Estimates for ideal, clean interfaces

| compound | functional | remark | ideal work of separation [J m⁻²] |
|---|---|---|---|
| copper(001)/FeB-structured zirconium monosilicide (111) stack | surrogate r2SCAN+rVV10 | this method has passed no lab check, and failed one on pairs that react | 2.9 |
| Pm-3m HfIr3(111) on P6222 TaGe2(0001) | surrogate r2SCAN+rVV10 | - | 4.8 |
| I-4 ZnAl2Se4(001) on P-31m BaSb2O6(10-12) | surrogate r2SCAN+rVV10 | - | 1.6 |
| Im-3m V(110) on P63mc CdSe(11-20) | surrogate r2SCAN+rVV10 | this method failed a lab check: work of separation | 2.2 |
| aluminum fluoride (10-14) (R-3c) on top of barium titanate (110) (P4mm) | surrogate r2SCAN+rVV10 | - | 1.7 |
| zirconium monosulfide (001) (P4/nmm) on top of PdCu<sub>3</sub>(100) (Pm-3m) | surrogate r2SCAN+rVV10 | - | 1.8 |
| ThIr<sub>5</sub>(0001) (P6/mmm) on top of CaCd<sub>2</sub>Sb<sub>2</sub>(10-11) (P-3m1) | surrogate r2SCAN+rVV10 | this method failed a lab check: work of separation | 2.7 |
| Pm-3m ScPt3(100) on P6/mmm ZrB2(11-20) | surrogate r2SCAN+rVV10 | - | 4.4 |
| HoMg(110) (Pm-3m) on top of HfRu(111) (Pm-3m) | surrogate r2SCAN+rVV10 | - | 3.5 |
| Co<sub>2</sub>MnAl(111) (Fm-3m) on top of bismuth phosphate (0001) (P3<sub>1</sub>21) | surrogate r2SCAN+rVV10 | this method failed a lab check: work of separation | 2 |
| Cu<sub>3</sub>Al(001) (Pmmn) on top of BaO<sub>2</sub>H<sub>2</sub>(001) (P2<sub>1</sub>/c) | surrogate r2SCAN+rVV10 | this method failed a lab check: work of separation | 0.9 |
| Pnma NdScO3(100) on Fm-3m LiBr(100) | surrogate r2SCAN+rVV10 | - | 0.7 |